Estimates for ideal, clean interfaces

formula, method, remark, work of separation W_sep [J m-2]
trinickel phosphide (110) (I-4) on a zirconium nitride (100) (Fm-3m) substrate, surrogate r2SCAN+rVV10, -, 2.52
TaRu(111) (P4/mmm) on a Rb2CaH4(001) (I4/mmm) substrate, surrogate r2SCAN+rVV10, this method failed a lab check: work of separation, 0.95
I4/mmm Y2BiO2(001) on P63/mmc Ti2GaN(10-11), surrogate r2SCAN+rVV10, -, 2.01
I4/mmm VNi3(001) on P42/mnm IrO2(110), surrogate r2SCAN+rVV10, -, 4.54
Pnma FeB(110) on I-42d CuAlTe2(001), surrogate r2SCAN+rVV10, this method failed a lab check: work of separation, 1.36
SrBi2O4(100) (C2/m) on a barium calcium tungstate (110) (I4/m) substrate, surrogate r2SCAN+rVV10, -, 0.5
Cr5B3(101) (I4/mcm) on a HoRh(111) (Pm-3m) substrate, surrogate r2SCAN+rVV10, -, 4.32
NdHg(110) (Pm-3m) on a sodium hydride (100) (Fm-3m) substrate, surrogate r2SCAN+rVV10, this method failed a lab check: work of separation, 0.61
hafnium digermanide (010) (Cmcm) on a VTc(110) (Pm-3m) substrate, surrogate r2SCAN+rVV10, -, 3.95
LaMg3(110) (Fm-3m) on a boron nitride (110) (F-43m) substrate, surrogate r2SCAN+rVV10, this method failed a lab check: work of separation, 1.29
Li(110) on Sc2Si2O7(110) (thortveitite structure), surrogate r2SCAN+rVV10, this method failed a lab check: a work of adhesion's change between two substrates, 1.08
silver gallium selenide (103) (I-42d) on a LiRhO2(0001) (R-3m) substrate, surrogate r2SCAN+rVV10, -, 0.49
FeCo(110) (Pm-3m) on a cobalt digermanide (201) (Cmce) substrate, surrogate r2SCAN+rVV10, -, 3.71
vanadium diboride (10-11) (P6/mmm) on a dinickel germanide (101) (Pnma) substrate, surrogate r2SCAN+rVV10, -, 3.18
F-43m GaSb(110) on P63/mmc K3Bi(10-10), surrogate r2SCAN+rVV10, -, 0.39
lutetium(0001) (P6_3/mmc) on a copper aluminum ditelluride (103) (I-42d) substrate, surrogate r2SCAN+rVV10, this method failed a lab check: work of separation, 2.15
nickel oxide (100) (Fm-3m) on a lead selenide (100) (Fm-3m) substrate, surrogate r2SCAN+rVV10, -, 0.72
P-3m1 MgI2(0001) on R-3m Ca2Pt3O8(0001), surrogate r2SCAN+rVV10, -, 0.32
calcium orthostannate (010) (Pbam) on an YCuS2(100) (Pnma) substrate, surrogate r2SCAN+rVV10, -, 0.99
lanthanum aluminate (0001) (R-3c) on a gadolinium aluminate (110) (Pnma) substrate, surrogate r2SCAN+rVV10, -, 4.42
P63/mmc Tm(0001) on I4/mcm CuAl2(110), surrogate r2SCAN+rVV10, -, 2.95
NbAu2(10-11) (P6/mmm) on a cadmium diphosphide (100) (Pna2_1) substrate, surrogate r2SCAN+rVV10, this method failed a lab check: work of separation, 1.58
P21/m Ir4Si5(100) on P63mc Ru7B3(0001), surrogate r2SCAN+rVV10, -, 4.1
trititanium aluminide (0001) (P6_3/mmc) on a tantalum nitride (11-20) (P-6m2) substrate, surrogate r2SCAN+rVV10, -, 4.74